Surrogate-model predictions

Task: estimate the estimated r2SCAN+rVV10 result for P3121 GeO2(10-11) on P3121 Te(10-10).
Answer: work of separation 0.68 J/m²

Task: estimate the estimated r2SCAN+rVV10 result for Pm-3m TmAu(110) on P21/m NbSe3(001).
Answer: work of separation 2.14 J/m²

Q: What does estimated r2SCAN+rVV10 give for the BaPd (010) (Cmcm)/Nb₃Si₂ (100) (P4/mbm) interface?
A: The work of separation is 1.67 J/m².

Q: What does estimated r2SCAN+rVV10 give for P4/nmm PrSF(001) on Pnma Sb2Se3(100)?
A: The work of separation is 0.35 J/m².